Estimates, from a fitted model

For each compound: ML-estimated volume per atom [Å³]; ML-estimated linear thermal expansivity [10⁻⁶/K]; ML-estimated melting point [K]; ML-estimated energy of formation [eV per atom]; ML-estimated total thermal conductivity [W/m·K]
I3In4O2PbTi2: 26 19.6 930 -1.1 0.81
SrHfSi2O7: 13.1 4.4 2100 -3.4 2.61
Cs4SO4F2: 23 32.0 850 -2.3 0.50
strontium lanthanum tungsten oxide (SrLa2WO7): 14.3 9.9 2100 -3.2 1.36
Ge6H12C4Cl2O13: 12.1 22.5 560 -1.1 1.64
iron tantalum selenide (FeTa3Se10): 23 12.2 1300 -0.68 1.62
Ba2ReTe5 (Pnma): 34 15.9 1300 -0.9 0.86
ytterbium indium nickel germanide (Yb4InNi2Ge4): 19.4 14.7 1400 -0.72 6.9